Machine-learning estimates, not calculations

- Sr(111) bonded to CaSnO3(001): ML-predicted r2SCAN+rVV10 (remark: this method failed a lab check: a work of adhesion's change between two substrates) work of interfacial separation per unit area 2.35 J m-2
- La(001) bonded to RhSi(001): ML-predicted r2SCAN+rVV10 (remark: this method has passed no lab check, and failed one on pairs that react) work of interfacial separation per unit area 2.93 J m-2
- KTaO3(110) with an AuSn4(110) overlayer: ML-predicted r2SCAN+rVV10 (remark: this method failed a lab check: work of separation) interface separation energy 0.64 J m-2
- WB2(0001) with a LiTl(100) overlayer: ML-predicted r2SCAN+rVV10 interface separation energy 2.53 J m-2
- SrTiO3(100) with an IrGe(001) overlayer: ML-predicted r2SCAN+rVV10 (remark: this method failed a lab check: work of separation) interface separation energy 1.21 J m-2
- CoAl(110) bonded to WO2(111): ML-predicted r2SCAN+rVV10 (remark: this method has passed no lab check, and failed one on pairs that react) work of interfacial separation per unit area 2.12 J m-2
- ZnV2O6(201) with a CaZn2As2(0001) overlayer: ML-predicted r2SCAN+rVV10 interface separation energy 0.73 J m-2
- rhombohedral LaAlO3(0001) with a cubic PbTiO3(100) overlayer: ML-predicted r2SCAN+rVV10 interface separation energy 1.22 J m-2
- P-6m2 WC(10-10) on P-3m1 PtSe2(0001): ML-predicted r2SCAN+rVV10 interface separation energy 0.6 J m-2
- Ir(110) with an YPt2(100) overlayer: ML-predicted r2SCAN+rVV10 interface separation energy 4.5 J m-2
- Bi2O3(10-1) with an Ag2ZnSnS4(001) overlayer: ML-predicted r2SCAN+rVV10 interface separation energy 0.62 J m-2
- rhombohedral Al2O3(01-12) with a TaRu(101) overlayer: ML-predicted r2SCAN+rVV10 (remark: this method failed a lab check: work of separation) interface separation energy 2.4 J m-2